# Output of a DFT surrogate for real and hypothetical materials (not simulated directly)

[an ML model of the study of adsorption in HSE06 (starting from r2SCAN's structures)] cobalt oxide Co2O3 (space group #164), (10-10) surface: ΔE_H* (HSE06) = -1.3 eV
[an ML model of the study of adsorption in HSE06+D4 (starting from r2SCAN's structures)] LaSb2Ge (space group #63), (010) surface: ΔE_O* (HSE06+D4) = -0.1 eV
[ML-RPBE] scandium hafnium nitride Sc2Hf3N4 (space group #164), (0001) surface: E_ads(O) from RPBE = -3.2 eV
[an ML model of the study of adsorption in HSE06 (starting from r2SCAN's structures)] intermetallic CaRh2In (space group #225), (111) surface: ΔE_S* (HSE06) = -2.6 eV
[an ML model of the study of adsorption in HSE06 (starting from r2SCAN+rVV10's structures)] Ti3Te6S2 (space group R-3), (11-20) surface: ΔE_H* (HSE06) = 0.1 eV
[an ML model of the study of adsorption in HSE06 (starting from r2SCAN's structures)] titanium niobium carbide Ti3Nb6C8 (space group #162), (10-12) surface: ΔE_F* (HSE06) = -1.6 eV
[an ML model of the study of adsorption in HSE06+D4 (starting from r2SCAN's structures)] erbium tantalum magnesium carbide Er2TaMgC2 (space group #83), (110) surface: ΔE_H* (HSE06+D4) = -1.2 eV
[ML-RPBE] zirconium nickel arsenide ZrNi3As2 (space group #164), (10-11) surface: E_ads(H) from RPBE = -0.3 eV
[ML-r²SCAN] hafnium zirconium carbide HfZr3C4 (space group #155), (10-11) surface: energy of adsorption of CO (r²SCAN meta-GGA) = -2.3 eV
[ML-r²SCAN] NaMo2(AsO4)3 (space group #167), (01-12) surface: energy of adsorption of OH (r²SCAN meta-GGA) = -0.3 eV
[ML-r²SCAN] zirconium rhodium nitride Zr6Rh2N (space group #12), (010) surface: energy of adsorption of CO (r²SCAN meta-GGA) = -3.3 eV
[ML-r²SCAN] thallium tin antimonide TlSn2Sb (space group #122), (110) surface: fluorine adsorption energy calculated with the r²SCAN functional = -0.6 eV
[an ML model of the study of adsorption in HSE06+D4 (starting from r2SCAN's structures)] vanadium phosphide V5P4 (space group #87), (112) surface: CO adsorption energy (HSE06+D4) = -1.9 eV
[ML-RPBE] Ag2MnSiSeS3 (space group #8), (010) surface: E_ads(C) from RPBE = 4.3 eV
[ML-BEEF-vdW, on RPBE's structures] intermetallic Rh5Pt6Au4 (space group #156), (0001) surface: ΔE_ads of H* (DFT, BEEF-vdW) = 0.1 eV
[ML-RPBE] Tl3AsSe3 (space group #160), (11-20) surface: ΔE_CO* (RPBE) = 0.0 eV